Values estimated by a neural network for possibly hypothetical materials (not calculations).

Compound, Symmetry, System, Method, Remark, Result
Fe₂In₄Nb₆MnHf₄, P-3m1, -, ML-PBEsol, -, bulk modulus 149 GPa
Er₂S₂Se, P-3m1, -, ML-GW (G₀W₀@r2SCAN), 4f levels left out, estimated band gap 3.21 eV
Sr2AgIn7, P-4m2, (113) surface, ML-r2SCAN, -, work function 3.80 eV
Rh(111) in contact with TiO2-terminated BaTiO₃(001), -, -, ML-r2SCAN+rVV10 with HSE06 band edges, -, electron barrier 0.33 eV
RbSi2, P-3m1, "neutral Rb vacancy, Rb-rich", ML-r2SCAN, -, formation energy 1.17 eV
SVP, Pnma, "neutral vanadium monovacancy, V-rich conditions", ML-r2SCAN, -, formation energy 3.66 eV
"P42/mnm MnF2(100) on Pm-3m LaAlO3(100), fit 2", -, -, ML-r2SCAN+rVV10 with HSE06 band edges, -, valence offset (film less substrate) 0.64 eV
FrCaH3, Pm-3m, -, ML-r2SCAN, -, hole mass 1.06 m_e
ThTi₂O₆, P-31m, -, ML-r2SCAN, -, electronic permittivity 5.29
Sr0.5Pb0.5Ti0.75Ge0.25O3/LaAlO3 on BiLuO3(001), -, -, an ML model of a dielectric-dependent hybrid+SOC, this method failed a lab check, hole barrier from the first layer into the second 0.67 eV
Ge₃₇Si₂₇Te₃₆ glass, -, -, ML-r2SCAN+rVV10, a learned potential made the glass, density 4.74 g/cm³
hexagonal ZnO(10-10) grown on fluorite ThO₂(110), -, -, ML-r2SCAN+rVV10 with HSE06 band edges, -, valence offset (film less substrate) 0.50 eV